Rough figures, taken from calculations and perturbed at random

When an Y–Ga defect pair (Y_Al–Ga_Al) in AlN is calculated with approximate HSE06 hybrid DFT, the (+/0) thermodynamic transition level above the valence band edge is 0.15 eV.
When H at an interstitial site (Hᵢ) in 2H-MoS₂ is calculated with approximate HSE06 hybrid DFT, the (+/0) thermodynamic transition level above the valence band edge is 1.23 eV.